Surrogate-model predictions

zinc-blende GaAs (F-43m), Mg on Ga's site next to W on Ga's site by estimated HSE06 (remark: shallow levels aren't counted) => (+1/0) level measured from the valence band maximum 0.66 eV
diamond cubic Si, Bi at a substitutional site next to vanadium in an interstitial position by surrogate HSE06 hybrid DFT (remark: shallow levels aren't counted) => (+1/0) donor level above the valence band 0.81 eV
theta-Al2O3, single Ni interstitial directly beside F occupying one O site by estimated HSE06 (remark: shallow levels aren't counted) => ε(+1/-1) referenced to the valence band edge 5.74 eV
monoclinic HfO2, 1NN complex of the K_i defect with Ti on the Hf sublattice by ML-estimated HSE06 (remark: shallow levels aren't counted) => thermodynamic 0/-1 level above the valence band 4.93 eV
wurtzite AlN, single O interstitial as a nearest neighbour of Nb at a site normally held by Al by ML-HSE06 (remark: shallow levels aren't counted) => +2/0 thermodynamic level (from VBM) 1.74 eV
anatase (TiO2), Zr on Ti's site next to a vacancy of Ti by estimated HSE06 (remark: shallow levels aren't counted) => ε(0/-4) − E_V 1.87 eV
beta-Si3N4, V_N vacancy beside an In_Si substitution by ML-estimated HSE06 (remark: shallow levels aren't counted) => location of ε(-1/-2) above the valence band edge 3.91 eV
HfZrO4 (Pc), complex of Ga at a Hf site and interstitial Co, an ordered alloy by ML-estimated HSE06 (remark: shallow levels aren't counted) => thermodynamic +1/0 level above the valence band 3.03 eV
α-quartz SiO2, substitutional S on the O site paired with Ag at a site normally held by Si at nearest-neighbour distance by estimated HSE06 (remark: shallow levels aren't counted) => (+2/+1) level measured from the valence band maximum 1.71 eV